Estimated by a model fitted to DFT

Nb21S8(110) [I4/m] with a HfTe2(0001) [P-3m1] overlayer by ML-predicted r²SCAN+rVV10 → work of separation 1.6 J/m²
BaTe(100) [Fm-3m] with a PdS2(001) [Pbca] overlayer by ML-predicted r²SCAN+rVV10 → work of separation 0.39 J/m²
YB12(100) [Fm-3m] with an In(110) [I4/mmm] overlayer by ML-predicted r²SCAN+rVV10 → work of separation 1.92 J/m²
Im-3m Na(100) on I4/mcm Ta2Si(101) by ML-predicted r²SCAN+rVV10 → work of separation 1.22 J/m²
Au(111) [Fm-3m] with a Ti5Si3(10-10) [P63/mcm] overlayer by ML-predicted r²SCAN+rVV10 → work of separation 3.69 J/m²
RbTmO2(10-14) [R-3m] with an As2Te3(201) [C2/m] overlayer by ML-predicted r²SCAN+rVV10 → work of separation 0.37 J/m²
Ge(110) [Fd-3m] with a SrZrN2(10-14) [R-3m] overlayer by ML-predicted r²SCAN+rVV10 → work of separation 1.12 J/m²
CaO(100) [Fm-3m] with a FePt(001) [P4/mmm] overlayer by ML-predicted r²SCAN+rVV10 (remark: this method failed a lab check: work of separation) → work of separation 0.85 J/m²